Task: estimate the ML-r²SCAN result for non-crystalline W0.44Nb0.4Zr0.16 (remark: a learned potential made the glass).
Answer: formation energy per atom (E_form) 0.27 eV per atom

Q: What does ML-r²SCAN+rVV10 give for amorphous Si32Te68 (remark: a learned potential made the glass)?
A: The formation energy per atom (E_form) is 0.03 eV per atom.

Q: What does ML-r²SCAN+rVV10 give for germanium lanthanum oxynitride glass (Ge0.66La0.34O1.012N0.545) (remark: a learned potential made the glass)?
A: The formation energy per atom (E_form) is -1.89 eV per atom.

Task: estimate the ML-r²SCAN+rVV10 result for As0.59Se0.22Al0.14Si0.05 glass (remark: a learned potential made the glass).
Answer: formation energy per atom (E_form) -0.25 eV per atom

Q: What does ML-r²SCAN+rVV10 give for Hf0.4La0.39Ge0.21O1.8 glass (remark: a learned potential made the glass)?
A: The formation energy per atom (E_form) is -3.36 eV per atom.

Task: estimate the ML-r²SCAN+rVV10 result for S0.42Se0.31Ge0.27 glass (remark: a learned potential made the glass).
Answer: formation energy per atom (E_form) -0.19 eV per atom

Task: estimate the ML-r²SCAN result for non-crystalline Ta0.71B0.13Zr0.11Co0.05 (remark: a learned potential made the glass).
Answer: formation energy per atom (E_form) 0.02 eV per atom

Q: What does ML-r²SCAN+rVV10 give for amorphous Zr65Ta24Hf6As5 oxide (remark: a learned potential made the glass)?
A: The formation energy per atom (E_form) is -3.41 eV per atom.

Q: What does ML-r²SCAN give for amorphous Si58B24W18 (remark: a learned potential made the glass)?
A: The formation energy per atom (E_form) is 0.25 eV per atom.

Task: estimate the ML-r²SCAN+rVV10 result for Ta0.59Ba0.41O1.89 glass (remark: a learned potential made the glass).
Answer: formation energy per atom (E_form) -3.21 eV per atom

Task: estimate the ML-r²SCAN+rVV10 result for Ta0.46Ti0.23Bi0.19Zr0.12O2.13 glass (remark: a learned potential made the glass).
Answer: formation energy per atom (E_form) -2.92 eV per atom

Task: estimate the ML-r²SCAN+rVV10 result for lanthanum boron silicon oxynitride glass (La0.7B0.19Si0.11O1.441N0.076) (remark: a learned potential made the glass).
Answer: formation energy per atom (E_form) -3.40 eV per atom

Task: estimate the ML-r²SCAN+rVV10 result for zirconium oxynitride glass (ZrO0.286N1.143) (remark: a learned potential made the glass).
Answer: formation energy per atom (E_form) -2.11 eV per atom

Task: estimate the ML-r²SCAN+rVV10 result for H0.63Mo0.37 glass (2.425 g/cm3) (remark: a learned potential made the glass).
Answer: formation energy per atom (E_form) 0.16 eV per atom

Q: What does ML-r²SCAN+rVV10 give for amorphous N66Y24Ba10 oxynitride with 24% N (remark: a learned potential made the glass)?
A: The formation energy per atom (E_form) is -1.80 eV per atom.

Task: estimate the ML-r²SCAN+rVV10 result for Zr0.51Nb0.49O2.24 glass (remark: a learned potential made the glass).
Answer: formation energy per atom (E_form) -3.24 eV per atom